Estimates, from a fitted model

For each compound: ML-estimated melting temperature [K]; ML-estimated energy of formation [eV per atom]; ML-estimated polycrystalline bulk modulus [GPa]
PPd 1154 -0.49 140
SrS6 645 -0.68 20
Na2Sn4HgS10 945 -0.67 38
GdSi2 1760 -0.61 90
K4Rb3W2Cl15 724 -1.8 14
La4NbP4 2045 -1.5 80
Cs2Ho2TiCl12 790 -2.3 15
RbSrI3 840 -1.9 14
EuSn2 1208 -0.66 45
Zr3Be2I16 727 -1.0 11
Zr3V2Cr4 1700 -0.06 130